Estimates for ideal, clean interfaces

formula & functional & interfacial work of separation [J/m2] \\
\hline
tetragonal Sn(100)/trigonal Ti2O(0001) & ML-predicted r2SCAN+rVV10 & 2.95 \\